ML estimates for known or invented materials (not first-principles results).

- (10-12) Sc3Hf2Si3 surface (#193): an ML model of the study of adsorption in HSE06 (starting from r2SCAN's structures) hybrid-DFT (HSE06) adsorption energy for *C 1.0 eV
- Cr2Mo3O12 (Pbcn): ML-r2SCAN+U and HSE06 optical dielectric constant 3.5
- (1-10) Ba3Ca2Sc6In4O20 surface (#2): ML-r2SCAN+rVV10 surface formation energy 1.3 J m-2
- Sn0.6Ga0.26Ca0.14O1.73 glass: ML-r2SCAN (remark: a learned potential made the glass) static relative permittivity 14